None of the values below was calculated or measured; each is a machine-learned estimate of what the named method would yield. Some random noise has been added.

The estimated r²SCAN+rVV10 value of the work of separation after relaxation for an interface holding boron at 2.9 atoms per nm² between In(101) and Al-terminated 211 MAX-structured Ti2AlN(0001) (remark: this method has passed no lab check, and failed one on pairs that react) is 1.3 J/m2.
Applied to C on Si's site next to interstitial N in zinc-blende SiGe (F-43m, an ordered alloy), estimated HSE06 gives the binding energy (positive = bound) for neutral defects as about 0.6 eV.
Estimated r²SCAN+rVV10 puts the impurity-modified work of separation for rock salt-structured LiF(110) covered first with 3.0e14 atoms/cm² of sulfur and then with Nb(110) (remark: this method failed a lab check: a work of adhesion's change between two substrates) at 0.57 J/m2.
Going by estimated HSE06, the Eb (energy cost of separating the pair) for neutral defects for the copper–molybdenum complex (Cu_{i}–Mo_{i}) in cubic BAs should be about 0.9 eV.
Estimated r2SCAN best-site segregation energy for a single antimony atom replacing Si at the junction of NbS and Si(100) (remark: an idealized interface): -1.0 eV.
The entry for the STe3V cluster in diamond cubic Si (Fd-3m) (remark: all defects neutral) records the estimated HSE06 total binding energy as about 10.9 eV.
Note that the estimated HSE06 complex binding energy for neutral pair from neutral constituents (energy cost of separating the pair) for a vacancy on the phosphorus sublattice paired with a vanadium interstitial defect in GaP is 2.9 eV.
